RhGa on CdSe(10-10) by ML-r2SCAN with HSE06 band edges (remark: this method failed a lab check) => electron barrier 0.03 eV
P-3m1 Ag2F(01-11) on F-43m GaAs(110) by ML-r2SCAN+rVV10 (remark: this method failed a lab check) => work of separation 1.16 J/m²
Cu5Ge8As3Se13 in I4/mmm, No. 139 by ML-r2SCAN+rVV10 (remark: without LO-TO splitting) => highest zone-center phonon 243 cm-1
a-(Nb0.64Ta0.36)2O5 by ML-r2SCAN+rVV10 (remark: a learned potential made the glass) => Young's modulus 72 GPa